These notes report only estimates from a machine-learned model of what the named methods would give, not calculations or measurements. Some random noise has been added.

Estimated total vacancy-dopant binding energy for the dopant-decorated vacancy B3SV in germanium (remark: all defects neutral) (ML-predicted HSE06): 2.34 eV.
The table lists the ML-predicted HSE06 binding energy (cost of moving the two defects far apart, all species neutral) for the O_i defect with Y substituting for Ge as its nearest neighbour in Ge (Fd-3m) as 1.2 eV.
Note that the ML-predicted HSE06 capture energy (drop in energy on adding one neutral interstitial to the neutral cluster) for one Li atom in an interstitial position held at the P2V complex in Ge is 2.0 eV.
Note on an extra Ti atom between lattice sites added to a dopant-vacancy complex of composition Te2V in silicon: interstitial trapping energy (energy before capture minus energy after, neutral charge states throughout) with ML-predicted HSE06 is 1.89 eV.
Turning to S at an interstitial site added to a single BeV defect in silicon, the ML-predicted HSE06 trapping energy (energy released when the neutral cluster binds one more neutral interstitial) amounts to 5.9 eV.
For the nearest-neighbour pair of the Sr-on-Ge substitution and an interstitial N atom in Ge (Fd-3m) (remark: all defects neutral), ML-predicted HSE06 gives the pairwise binding energy as 1.8 eV.
The table lists the ML-predicted HSE06 pairing energy (isolated neutral defects minus neutral pair, positive if bound) for a monovacancy immediately neighbouring one Ti atom in an interstitial position in Ge (Fd-3m) as about 3.0 eV.
For the total vacancy-dopant binding energy for a vacancy whose nearest neighbours include one S and two Be in germanium (remark: all defects neutral), the ML-predicted HSE06 value is 3.80 eV.
Modelling an interstitial Ag atom as a nearest neighbour of Nb occupying one Si site in silicon with ML-predicted HSE06, one finds that the neutral-pair binding energy (positive when the pair is more stable than its separate neutral parts) is 3.0 eV.
System: the first-neighbour pair formed by Ga occupying one Si site and the Mn interstitial in SiGe, ordered as zinc blende (the real alloy is random) (remark: all defects neutral); functional: ML-predicted HSE06; binding energy: 1.16 eV.
With ML-predicted HSE06, the stepwise interstitial binding energy for an extra Ru atom between lattice sites attached to a single Zn4V defect in Si (Fd-3m) (remark: all defects neutral) is 2.5 eV.
ML-predicted HSE06 | a complex of one vacancy and three Bi and one Sn on adjoining lattice sites in Si (Fd-3m) | full dissociation energy (cost of separating the cluster into a vacancy and individual dopants, all neutral) | 5.9 eV
For SiGe containing a single vanadium atom replacing Ge and Mn occupying one Ge site as nearest neighbours, the neutral complex binding energy at the ML-predicted HSE06 level of theory is 1.19 eV.
System: an interstitial Co atom as a nearest neighbour of an extra Nb atom between lattice sites in silicon; functional: ML-predicted HSE06; pair binding energy (neutral charge states, negative if unbound): 1.57 eV.
